Machine-learning estimates, not calculations

zinc-blende Si₀.₅Ge₀.₅, C–Ga complex (C_Si–Ga_Si), an ordered alloy by ML-predicted HSE -> binding energy Eb (EF at the CBM, positive if bound) 0.09 eV
InGaZnO4 (P2/m), Si on Ga's site next to interstitial Mn, an ordered alloy by ML-estimated HSE -> binding energy Eb (Si_Ga⁺ + Mnᵢ⁰ ⇌ (Si_Ga–Mnᵢ)⁺, positive if bound) 0.15 eV
Cu2O (Pn-3m), Ca on Cu's site next to Nb on Cu's site by ML-HSE -> binding energy Eb (Ca_Cu⁺ + Nb_Cu⁰ ⇌ (Ca_Cu–Nb_Cu)⁺, positive if bound) 0.53 eV
m-HfO₂, La–Mn complex (La_Hf–Mn_Hf) by ML-estimated HSE -> binding energy Eb (La_Hf⁰ + Mn_Hf²⁺ ⇌ (La_Hf–Mn_Hf)²⁺, positive if bound) 0.56 eV
GaN, Be interstitial next to the vanadium interstitial by surrogate HSE -> binding energy Eb (Beᵢ²⁺ + vanadiumᵢ⁺ ⇌ (Beᵢ–vanadiumᵢ)³⁺, positive if bound) -0.47 eV
AlAs, Ge–Mg complex (Ge_Al–Mg_Al) by ML-estimated HSE -> binding energy Eb (Ge_Al⁺ + Mg_Al⁻ ⇌ (Ge_Al–Mg_Al)⁰, positive if bound) 0.37 eV
monoclinic ZrO₂ (No. 14), Cl–Li complex (Cl_O–Liᵢ) by estimated HSE -> binding energy Eb (Cl_O⁰ + Liᵢ⁰ ⇌ (Cl_O–Liᵢ)⁰, positive if bound) 0.43 eV
rutile SnO2 (P42/mnm), Ca on Sn's site next to Hf on Sn's site by surrogate HSE -> binding energy Eb (EF at the CBM, positive if bound) 0.23 eV
β-Si₃N₄, La–Mn complex (La_Si–Mnᵢ) by ML-estimated HSE -> binding energy Eb (La_Si⁻ + Mnᵢ⁻ ⇌ (La_Si–Mnᵢ)²⁻, positive if bound) -0.06 eV
α-SnO, In–Mn complex (In_Sn–Mnᵢ) by estimated HSE -> binding energy Eb (In_Sn⁻ + Mnᵢ²⁺ ⇌ (In_Sn–Mnᵢ)⁺, positive if bound) 0.73 eV
cubic diamond (C), N–O complex (N_C–O_C) by surrogate HSE -> binding energy Eb (N_C⁰ + O_C⁰ ⇌ (N_C–O_C)⁰, positive if bound) 3.74 eV
3C-SiC (F-43m), S on C's site next to S on C's site by ML-predicted HSE -> binding energy Eb (S_C²⁺ + S_C²⁺ ⇌ (S_C–S_C)⁴⁺, positive if bound) -1.85 eV
alpha-quartz SiO₂, Zn–Cr complex (Zn_Si–Crᵢ) by ML-estimated HSE -> binding energy Eb (Zn_Si²⁻ + Crᵢ⁺ ⇌ (Zn_Si–Crᵢ)⁻, positive if bound) 3.06 eV
sinoite (Si₂N₂O), I–K complex (I_O–Kᵢ) by surrogate HSE -> binding energy Eb (I_O⁻ + Kᵢ⁺ ⇌ (I_O–Kᵢ)⁰, positive if bound) 1.33 eV
AlN, Lu–W complex (Lu_Al–W_Al) by estimated HSE -> binding energy Eb (neutral pair from neutral constituents, positive if bound) 0.29 eV
h-BN (No. 194), In–Co complex (In_B–Coᵢ) by estimated HSE -> binding energy Eb (neutral pair from neutral constituents, positive if bound) 2.05 eV